Estimated by a model fitted to DFT

* cubic HoTl(111)/rhombohedral RbLaSe$_2$(0001) interface: ML-predicted r2SCAN+rVV10 (remark: this method failed a lab check: work of separation) ideal work of separation 0.54 J/m²
* Fm-3m Li3Sb(100) on I41/a CaWO4(001): ML-predicted r2SCAN+rVV10 ideal work of separation 0.86 J/m²
* orthorhombic NiGe(011)/orthorhombic CrB(111) interface: ML-predicted r2SCAN+rVV10 ideal work of separation 2.93 J/m²
* monoclinic TaSb$_2$(20$\bar{1}$)/tetragonal CaGeN$_2$(110) interface: ML-predicted r2SCAN+rVV10 (remark: this method failed a lab check: work of separation) ideal work of separation 1.08 J/m²
* monoclinic Nb$_6$C$_5$(11$\bar{1}$)/orthorhombic PdSi(111) interface: ML-predicted r2SCAN+rVV10 ideal work of separation 3.14 J/m²
* P42/mnm V8N(100) on P4/nmm AgLaOS(001): ML-predicted r2SCAN+rVV10 (remark: this method failed a lab check: work of separation) ideal work of separation 2.85 J/m²
* YB$_2$(10$\bar{1}$1) covered by Sc(0001): ML-predicted r2SCAN+rVV10 (remark: this method has passed no lab check, and failed one on pairs that react) ideal work of separation 2.73 J/m²
* rhombohedral Y$_6$WO$_{12}$(10$\bar{1}$1)/rhombohedral AlF$_3$(0001) interface: ML-predicted r2SCAN+rVV10 ideal work of separation 2.08 J/m²
* Pnnm FeAs2(001) on P-3m1 MgO2H2(0001): ML-predicted r2SCAN+rVV10 ideal work of separation 0.38 J/m²
* V$_2$C(110) covered by Ca(001): ML-predicted r2SCAN+rVV10 (remark: this method has passed no lab check, and failed one on pairs that react) ideal work of separation 2.25 J/m²
* Pm-3m Fe4N(111) on Fd-3m Pd13Te3(111): ML-predicted r2SCAN+rVV10 ideal work of separation 3.5 J/m²
* hexagonal YSi$_2$(11$\bar{2}$0)/hexagonal CdS(10$\bar{1}$0) interface: ML-predicted r2SCAN+rVV10 (remark: this method failed a lab check: work of separation) ideal work of separation 0.93 J/m²